Output of a DFT surrogate for materials that may not exist.

- (01$\bar{1}$)-oriented AgSbP$_{2}$S$_{6}$ surface (P$\bar{1}$): ML-r²SCAN+rVV10 ionization energy 6.02 eV